These calculated values have been blurred a little, so none is exact

monoclinic ZrO2, substitutional F on the O sublattice next to N on the O site
functional: approximate HSE06
remark: F_O–N_O(+5) may not be converged
ε(+5/+3) referenced to the valence band edge: 1.3 eV

monoclinic HfO2, complex of a Mg atom occupying a Hf site and a Ta_Hf substitution
functional: approximate HSE06
remark: the host may rearrange around Mg_Hf–Ta_Hf(+1)
+1/-1 level relative to the VBM: 0.71 eV